Values estimated by a neural network for real and hypothetical materials:

When Mn6MoO (manganese molybdenum oxide) [I4/mmm] is calculated with ML-r2SCAN, the interband part of Im ε(ω) at a photon energy of 0.5 eV is 45.0.
When Ca2NiIrGe2 (calcium nickel iridium germanide) [P-4m2] is calculated with ML-r2SCAN, the interband part of Im ε(ω) at a photon energy of 0.5 eV is 26.9.
We ran ML-r2SCAN on Ra2CrCu2Au2 [P63/mmc] and found that its interband part of Im ε(ω) at a photon energy of 0.5 eV is 36.6.
When HfRh5Al4 [P4/mmm] is calculated with ML-r2SCAN, the interband part of Im ε(ω) at a photon energy of 0.5 eV is 36.4.